Please note that all values here are machine-learned estimates of the indicated method's results, not actual calculations or measurements. Some random noise has been added.

The surrogate r2SCAN solute segregation energy (energy with the dopant at its preferred interface site less that with it in the semiconductor) for an extra Co atom between lattice sites where Sb (arsenic type) meets SiGe(110) (remark: an idealized interface) is -0.6 eV.
Result for Ga on a host lattice site at the Al/Si(110) interface (remark: an idealized interface), surrogate r2SCAN level, segregation energy (dopant energy at the best interface site minus that inside the semiconductor): -0.6 eV.
Next is a single In atom replacing Si at the interface of YGa2 on Si(111) (remark: an idealized interface), where surrogate r2SCAN puts the dopant segregation energy (best interface site relative to the semiconductor interior, negative if the interface is preferred) at -0.94 eV.
With surrogate r2SCAN, the minimum segregation energy (interface minus semiconductor interior, at the most favourable site) for Sb at a site normally held by Si placed at the Mo3Si-on-Si(111) interface (remark: an idealized interface) is -0.5 eV.
At the surrogate r2SCAN level, the bulk-to-interface segregation energy for substitutional B at the boundary between Si(001) and a film of Re2P (remark: an idealized interface) is -0.9 eV.
Next is an interface between Sr5Ge3 and Si(110) containing the Bi_Si substitutional defect (remark: an idealized interface), where surrogate r2SCAN puts the segregation energy (final minus initial energy as the dopant leaves the semiconductor interior for the best interface site) at -2.1 eV.
Note on the Zr3Si2/Ge(111) interface with the Al_Ge substitutional defect (remark: an idealized interface): dopant segregation energy (positive if the dopant prefers the semiconductor interior to every interface site) with surrogate r2SCAN is -0.8 eV.
If surrogate r2SCAN is used for an interface between Pt and Si(111) containing one H atom in an interstitial position (remark: an idealized interface), the resulting interfacial segregation energy (energy at the preferred interface site, taking the semiconductor interior as zero) is -1.7 eV.
Surrogate r2SCAN | interstitial Fe at the interface between Lu and Si(111) (remark: an idealized interface) | interface segregation energy | -2.1 eV
Method: surrogate r2SCAN; property: minimum segregation energy (interface minus semiconductor interior, at the most favourable site); structure: Al on the Si sublattice at the interface of SiGe(110) with an overlayer of Re (remark: an idealized interface); value: about -0.8 eV.
Q: What is the surrogate r2SCAN segregation energy (dopant energy at the best interface site minus that inside the semiconductor) for the Li interstitial at an interface site in the SrSi/Ge(001) stack (remark: an idealized interface)? A: -0.5 eV.
For Lu3Si5 (AlB2 type with ordered vacancies) on Si(111) with Ti at an interstitial site at the interface (remark: an idealized interface), the minimum segregation energy (interface minus semiconductor interior, at the most favourable site) expected from surrogate r2SCAN is 0.1 eV.
